Surrogate-model predictions

Within ML-predicted HSE06, an In atom occupying a Zn lattice site paired with interstitial C in zincite (zinc monoxide) is found to have a binding energy (positive if they attract) (Fermi level at the valence band's top) of -1.21 eV.
Within surrogate HSE06, Cd on Hf's site next to La on Hf's site in monoclinic HfO2 (P21/c) is found to have a binding energy (positive if they attract) (Fermi level at the host's own trapped hole's level) of 0.62 eV.
Within surrogate HSE06, Ge on Si's site next to interstitial Ni in 4H-SiC (P63mc) is found to have a binding energy (positive if they attract) (Ge_Si(0) + Ni_i(+1) → Ge_Si–Ni_i(+1)) of 0.02 eV.
A Mo atom occupying a Zr lattice site paired with a Ti atom occupying a Zr lattice site in monoclinic zirconium(IV) oxide was studied in estimated HSE06, where its binding energy (positive if they attract) (Mo_Zr(0) + Ti_Zr(-1) → Mo_Zr–Ti_Zr(-1)) equals 0.07 eV.
Within surrogate HSE06, a C atom occupying an O lattice site paired with a Lu atom occupying a Ga lattice site in β-gallium sesquioxide is found to have a binding energy (positive if they attract) (C_O(0) + Lu_Ga(0) → C_O–Lu_Ga(0)) of -0.68 eV.
Within surrogate r2SCAN, N_i migration in bixbyite diindium trioxide (-3 charge state) is found to have a migration barrier of 2.01 eV.